Estimates, from a fitted model

For each compound: ML-estimated band gap [eV]; ML-estimated Debye temperature θ_D [kelvin]; ML-estimated enthalpy of formation [eV/atom]; ML-estimated thermal conductivity [W/mK]; ML-estimated melting point [kelvins]
ReCaH₄O₆F = 3.98 310 -1.76 1.28 720
SrBi₂Te (strontium bismuth telluride) = 0.08 150 -0.87 6.6 1100
RbMn0.8Mg0.2P = 0.89 240 -0.63 2.55 1200
Ho3PO7 = 6.15 430 -3.64 1.99 2200
Pb₆CoIO₇ = 2.17 170 -1.15 0.90 1100
B₀.₄Al₀.₆N = 5.91 1100 -1.41 25.2 1900
cubic Zn₀.₉₈₆Te₀.₇₀₉₇Se₀.₀₄₅₃Sb₀.₂₅₉ (F-43m) = 1.62 240 -0.49 4.22 1400
NaInS0.2Se1.8 = 2.54 220 -0.97 0.94 1100